A machine-learned model estimated all of the following values to approximate the stated functional; they are not calculations or measurements. Some random noise has been added.

With the surrogate hybrid DFT (HSE06) functional, the binding energy Eb for neutral defects (> 0 is attractive) for Ca on Si's site next to P on N's site in beta-Si3N4 (P63/m) works out to about 3.38 eV.
Result for a defect pair of substitutional Br on the Se site and substitutional Te on the Se site in cubic ZnSe, surrogate hybrid DFT (HSE06) level, binding energy (positive if they attract) (between neutral defects): 0.39 eV.
Applied to Zr on Zn's site next to interstitial Ag in ZnTe (F-43m), surrogate hybrid DFT (HSE06) gives the E_bind (neutral pair from neutral constituents, positive if bound) as 0.86 eV.
Property: binding energy (energy released on pairing) for neutral defects; system: the complex formed by a vacant O site and Ni replacing Cu in cuprite cuprous oxide; surrogate hybrid DFT (HSE06) value: 0.6 eV.
